Surrogate-model predictions

Compound; Theory; Remark; Result
dimolybdenum boride (101)/LiZn (110) junction; ML-predicted r²SCAN+rVV10; -; separation work 2.96 J/m2
Ti(0001) on CaWO4(112) (scheelite structure); ML-predicted r²SCAN+rVV10; this method failed a lab check: a work of adhesion's change between two substrates; ideal work of separation (W_sep) 2.32 J/m2
copper monotelluride (001)/YZn (111) junction; ML-predicted r²SCAN+rVV10; -; separation work 1.62 J/m2
gallium antimonide (110)/mercuric iodide (001) junction; ML-predicted r²SCAN+rVV10; -; separation work 0.17 J/m2
titanium monosilicide (210)/Zr₉S₂ (001) junction; ML-predicted r²SCAN+rVV10; -; separation work 3.16 J/m2
magnesium hydride (110)/sodium peroxide (101̄0) junction; ML-predicted r²SCAN+rVV10; -; separation work 1.47 J/m2
Rh(111) on TeO2(101) (paratellurite structure); ML-predicted r²SCAN+rVV10; this method failed a lab check: a work of adhesion's change between two substrates; ideal work of separation (W_sep) 1.17 J/m2
copper diselenide (101)/zinc aluminum telluride (100) junction; ML-predicted r²SCAN+rVV10; this method failed a lab check: work of separation; separation work 0.23 J/m2
AgMg (110) on a Si-terminated A15-type trimolybdenum silicide (110) substrate; ML-predicted r²SCAN+rVV10; this method has passed no lab check, and failed one on pairs that react; ideal work of separation (W_sep) 2.12 J/m2
VRh₃ (111)/aluminum tetraoxycarbide (110) junction; ML-predicted r²SCAN+rVV10; this method failed a lab check: work of separation; separation work 1.34 J/m2
rock-salt niobium nitride (100)/V₆Si₅ (110) junction; ML-predicted r²SCAN+rVV10; -; separation work 2.69 J/m2
trinickel diselenide (112̄0)/tungsten mononitride (101̄2) junction; ML-predicted r²SCAN+rVV10; -; separation work 4.08 J/m2